A fitted model's guesses for real and hypothetical materials.

[ML-r²SCAN] AlAuHfSc (space group P4mm, #99): compression modulus = 112 GPa